Rough figures, taken from calculations and perturbed at random

Si, sodium at an interstitial site next to platinum at a substitutional site by approximate HSE06 hybrid DFT => binding energy (positive if they attract) (Pt_Si(+1) + Na_i(+1) → Pt_Si–Na_i(+2)) -0.62 eV
HfSiO₄ (space group I4₁/amd), lanthanum on the hafnium site next to aluminum on the silicon site by approximate HSE06 hybrid DFT (remark: Al_Si–La_Hf can rearrange into a lower defect) => binding energy (positive if they attract) (Fermi level at the valence band's top) -0.79 eV
hexagonal BN, interstitial potassium diffusion, q=+1 by approximate r2SCAN meta-GGA => migration barrier (within the (0 0 1) plane) 0 eV
alpha-CaF₂, hydrogen at an interstitial site next to hydrogen at an interstitial site by approximate HSE06 hybrid DFT => binding energy (positive if they attract) (H_i(-1) + H_i(+1) → H_i–H_i(0)) 3.67 eV
AlN, aluminum vacancy defect by approximate HSE06 hybrid DFT (remark: v_Al can rearrange into a lower defect) => transition level below conduction band (0/-1) 3.42 eV
cubic Y₂O₃ (space group Ia-3), oxygen vacancy defect next to germanium on the yttrium site by approximate HSE06 hybrid DFT => transition level below conduction band (+3/+1) 3.31 eV
2H-WSe₂, chlorine on the selenium site by approximate HSE06 hybrid DFT (remark: at or just beyond a band edge in HSE06) => transition level above valence band (0/-1) 1.31 eV
Ge, lithium at an interstitial site next to indium at a substitutional site by approximate HSE06 hybrid DFT => binding energy (positive if they attract) (Fermi level at mid-gap) -0.05 eV
α-Al2O3 (space group R-3c), La on Al's site next to Zn on Al's site by approximate HSE06 hybrid DFT => transition level above valence band (+1/0) 0.47 eV
ZnO, sodium on the zinc site next to gallium on the zinc site by approximate HSE06 hybrid DFT (remark: a level of Na_Zn may be missing) => binding energy (positive if they attract) (Ga_Zn(+1) + Na_Zn(-1) → Ga_Zn–Na_Zn(0)) 0.51 eV
bixbyite Sc₂O₃, scandium vacancy defect next to zirconium on the scandium site by approximate HSE06 hybrid DFT => binding energy (positive if they attract) (Fermi level at the conduction band's bottom) 0.18 eV
monoclinic HfO₂ (space group P2₁/c), oxygen vacancy defect next to niobium on the hafnium site by approximate HSE06 hybrid DFT => binding energy (positive if they attract) (Nb_Hf(-1) + v_O(-1) → Nb_Hf–v_O(-2)) 0.23 eV